Estimated by a model fitted to DFT

compound & functional & remark & result \\
\hline
bcc W(110)/Pr$_2$O$_2$Se(0001) stack & ML-predicted r²SCAN+rVV10 & this method failed a lab check: work of separation & ideal work of separation (W$_{sep}$) 1.86 J/m² \\
Cu(001) deposited on SrO(001) (rock salt type) & ML-predicted r²SCAN+rVV10 & this method failed a lab check: a work of adhesion's change between two substrates & separation work 0.98 J/m² \\
Pt(111) deposited on Y-ended YB$_2$(0001) (aluminium diboride type) & ML-predicted r²SCAN+rVV10 & this method has passed no lab check, and failed one on pairs that react & separation work 4.83 J/m² \\
Ni(111)/ZrTe(10$\bar{1}$0) stack & ML-predicted r²SCAN+rVV10 & - & ideal work of separation (W$_{sep}$) 1.73 J/m² \\